| formula | space group | case | method | remark | result |
|---|---|---|---|---|---|
| Zr6RhP2 | P-62m | - | ML-GGA-PBEsol | - | Young's modulus E 174 GPa |
| trigonal ZrS2 (0001) grown on monoclinic BiScO3 (010) | - | - | ML-r2SCAN+rVV10 | - | interface dipole 0.3 eV |
| CaScAg4 | F-43m | - | ML-r²SCAN | - | ε_2^inter(3 eV) 6.9 |
| BaMoO4 | I4_1/amd | - | ML-r²SCAN | - | largest gap in the vibrational density of states (VDOS) 429 cm^-1 |
| RbDyMo2Se8 | Pbcn | - | ML-r2SCAN shifted to the HSE06 gap | - | α_direct at λ = 589 nm 9 per μm |
| Mo4AgSn | P4/mmm | - | ML-r²SCAN | - | ε_2^inter(1.5 eV) 33 |
| Ca3SO6 | Pa-3 | at 300 K | ML-r²SCAN | - | τ_median of heat-conducting phonons 6 ps |
| Ho5Th2Zr6AgIr3Pd3 | P4/mmm | - | ML-r²SCAN | probably metallic, and in good metals electrons carry most of the heat | minimum lattice thermal conductivity κ_min 0.54 W/(m K) |
| VSi2 (11−21) (C40 structure) with a Fe (110) overlayer | - | - | ML-r2SCAN+rVV10 | this method failed a lab check | work of adhesion (capped at twice the metal surface energy) 4.1 J m-2 |
| KPuTeSe | R3m | - | ML-r2SCAN+rVV10 | - | energy of zero-point lattice vibrations 19 meV/atom |
| CeLi2Ge | Cmcm | - | ML-r²SCAN | - | 550 nm reflectance 46 % |
| olivine-type CaMnGeO4 | - | - | ML-r2SCAN+U+rVV10 | - | magnetization 0.00 T |
| Li3Ga3SiGe12 | F-43m | - | ML-r²SCAN | - | vibrational Helmholtz energy A_vib at 600 K -140 meV/atom |
| Pd2CuSi4 | R-3m | - | ML-r²SCAN | - | 550 nm reflectance 55 % |
| DyMn2P2 | I4/mmm | - | ML-r²SCAN | - | shear wave velocity 2.8 km/s |
| La3V4Mg4 | I-43m | - | ML-r²SCAN | probably metallic, and in good metals electrons carry most of the heat | minimum lattice thermal conductivity κ_min 0.58 W/(m K) |
| SiAs2 | Pnma | - | ML-r2SCAN+rVV10 and r2SCAN | - | hole polaron stabilization energy 2.3 meV |
| ScNbF6 | P4/ncc | - | ML-r²SCAN | - | m_e*[001] 4 m_0 |
| Ba2La3H32C22S12 | Pna2_1 | - | ML-r2SCAN and r2SCAN+rVV10 | - | electronic polarizability 80 Å³ per formula unit |
| AlNbO4 | I-4 | - | ML-r2SCAN+rVV10 shifted to the HSE06 gap | - | index of refraction n for 589 nm light 1.6 |
| BaCr2O4 | Pmmn | - | ML-r2SCAN+U and HSE06 | - | optical refractive index 2.0 |
| Tl4CeTe4 | C2/m | at 300 K | ML-r2SCAN+rVV10 | - | frequency ω at which the normalized cumulative κ_L reaches 50% 18 cm^-1 |
| VCrGa2 | Fm-3m | - | ML-r²SCAN | - | estimated band-gap energy (incl. SOC) 0.0 eV |
| YMg15Sc10Sb5 | Immm | - | ML-r²SCAN | - | Θ_D 347 K |